The numbers that follow are not calculations or measurements: all are machine-learned estimates of what the specified method would give. Some random noise has been added.

If ML-estimated r2SCAN is used for the ZrW2/Si(110) interface with an interstitial Ru atom (remark: an idealized interface), the resulting bulk-to-interface segregation energy is -3.55 eV.
ML-estimated r2SCAN segregation energy for interstitial Nb at the boundary between Si(001) and a film of AuCu3 (remark: an idealized interface): -0.9 eV.
In the ML-estimated r2SCAN description of Gd3Si5 on Ge(111) with one S atom in an interstitial position at the interface (remark: an idealized interface), the bulk-to-interface transfer energy (dopant energy at the best interface site minus that in the semiconductor) is about -5.0 eV.
This section concerns Pt at an interstitial site at the junction of Ti5Si3 and Ge(110) (remark: an idealized interface), whose dopant segregation energy in ML-estimated r2SCAN is about -2.2 eV.
Checked the ML-estimated r2SCAN interfacial segregation energy for the Lu3Si5/Si(111) interface with C on the Si sublattice (remark: an idealized interface) and got 0.37 eV.
With the ML-estimated r2SCAN functional, the best-site segregation energy for the B_Si substitutional defect placed at the Y3Si5-on-SiGe(110) interface (remark: an idealized interface) works out to -0.8 eV.
Applied to PdCu3 on Si(111) with C on the Si sublattice at the interface (remark: an idealized interface), ML-estimated r2SCAN gives the segregation energy (minimum dopant energy over interface sites minus its energy within the semiconductor) as -1.1 eV.
Applied to an interface between amorphous Sn0.6Zn0.4O1.6 and Si(001) containing a single Fe interstitial (remark: an idealized interface; a learned potential made the glass), ML-estimated r2SCAN gives the solute segregation energy (energy with the dopant at its preferred interface site less that with it in the semiconductor) as -0.2 eV.
With ML-estimated r2SCAN, the minimum segregation energy (interface minus semiconductor interior, at the most favourable site) for an extra Ru atom between lattice sites at the Si(001) face beneath a layer of amorphous Sc0.9Al0.1O1.5 (remark: an idealized interface; a learned potential made the glass) is about -0.4 eV.
Question: For the ZrPt3/Ge(110) interface with substitutional Si on the Ge site (remark: an idealized interface), what is the energy of segregation (dopant at the optimal interface site minus dopant in the semiconductor) in ML-estimated r2SCAN? Answer: -0.1 eV.
The segregation energy obtained with ML-estimated r2SCAN for an interstitial Ni atom at the interface of Si3Ge(001) with an overlayer of amorphous Y2Zr2O7 (remark: an idealized interface; a learned potential made the glass) is 0.2 eV.
Our ML-estimated r2SCAN estimate of the energy of segregation (dopant at the optimal interface site minus dopant in the semiconductor) for the Pd_i defect at an interface site in the amorphous Ta0.6Si0.4O2.3/Si(001) stack (remark: an idealized interface; a learned potential made the glass) is -0.1 eV.
ML-estimated r2SCAN | Sn on a host lattice site at the junction of ZrSi and Si(110) (remark: an idealized interface) | bulk-to-interface transfer energy (dopant energy at the best interface site minus that in the semiconductor) | -0.46 eV
Applied to amorphous Zr0.9Al0.1O1.95 on Si(001) with B on the Si sublattice at the interface (remark: an idealized interface; a learned potential made the glass), ML-estimated r2SCAN gives the segregation energy (minimum dopant energy over interface sites minus its energy within the semiconductor) as -0.3 eV.
For the ScIr/Si(111) interface with S at an interstitial site (remark: an idealized interface), ML-estimated r2SCAN gives the dopant segregation energy (best interface site relative to the semiconductor interior, negative if the interface is preferred) as -3.3 eV.
System: one W atom in an interstitial position at the interface of Si(111) with an overlayer of Fe3Si (remark: an idealized interface); functional: ML-estimated r2SCAN; interface segregation energy (referenced to the dopant inside the semiconductor, negative if the best interface site attracts it): about -2.6 eV.
Entry for an interstitial Ti atom at the boundary between Si(111) and a film of HfN (remark: an idealized interface): ML-estimated r2SCAN dopant segregation energy = -0.8 eV.
